Machine-learning estimates, not calculations

According to ML-estimated HSE06, a N atom occupying an O site next to substitutional Na on the Hf sublattice in monoclinic HfO2 (remark: shallow levels aren't counted) has a +3/+2 thermodynamic level (from VBM) of 1.1 eV. At the surrogate HSE06 level, the P_Si-W_C pair in β-SiC shows a binding energy (positive if they attract) (between neutral defects) of 0.6 eV. At the surrogate HSE06 level, Pd_int in the +3 charge state in α-Al2O3 shows a migration barrier of 3.27 eV. According to surrogate HSE06, one C atom in place of a host O atom directly beside substitutional P on the Ga site in beta-Ga2O3 (space group C2/m) (remark: shallow levels aren't counted) has a transition level above valence band (+2/+1) of 2.69 eV. At the ML-predicted HSE06 level, the nearest-neighbour pair of P occupying one O site and the Zr vacancy in monoclinic ZrO2 (space group P21/c) (remark: shallow levels aren't counted) shows a transition level above valence band (+3/-1) of 2.82 eV.